Within ML-HSE06, Sr2AlH7 [C2/c, No. 15] is found to have an electronic dielectric constant of 3.8.

Ca5GaSi2N7 [P2, No. 3] was studied in ML-r2SCAN, where its optical dielectric constant calculated with r2SCAN equals 4.9.

ordered Rb4Zr0.5Ti0.5Te2Se2 [P42/nmc, No. 137] was studied in ML-r2SCAN, where its optical dielectric constant calculated with r2SCAN equals 3.8.

Rb2In2O(PO4)2 [P-1, No. 2] was studied in ML-r2SCAN, where its electronic dielectric constant equals 2.7.

AgZn2AlO4 [R-3m, No. 166] was studied in ML-r2SCAN, where its optical dielectric constant calculated with r2SCAN equals 4.8.

Rb3Al2GaH12 [Pmc21, No. 26] was studied in ML-r2SCAN, where its electronic dielectric constant equals 2.8.

Within ML-HSE06, Zn2InGa2PO9 [Pm, No. 6] is found to have an electronic dielectric constant of 3.4.

Within ML-HSE06, Li4Sm2YGa3Te11 [P21212] is found to have an electronic dielectric constant of 7.8.

Within ML-r2SCAN, SrMoSiN4 [P1, No. 1] is found to have an optical dielectric constant calculated with r2SCAN of 5.4.

ordered RbBa0.75Ca0.25SbCl6 [P312, No. 149] was studied in ML-r2SCAN and r2SCAN+rVV10, where its electronic dielectric constant equals 3.1.

Lu2Sn4O11 [P63/m, No. 176] was studied in ML-HSE06, on the structure from r2SCAN, where its optical dielectric constant ε_∞ calculated with HSE06 equals 3.6.

Lu2O2Te [I4/mmm, No. 139] was studied in ML-r2SCAN, where its optical dielectric constant calculated with r2SCAN equals 6.7.

Cu2MgSn3S8 [R-3m] was studied in ML-HSE06, where its electronic dielectric constant equals 7.4.

NaScZrO4 [Pmc21] was studied in ML-r2SCAN, where its electronic dielectric constant equals 4.0.

Within ML-HSE06, on the structure from r2SCAN+U, Y3CrV4O16 [C2, No. 5] is found to have an electronic dielectric constant of 4.2.

Within ML-r2SCAN, LiSb3F10 [P63, No. 173] is found to have an electronic dielectric constant of 2.6.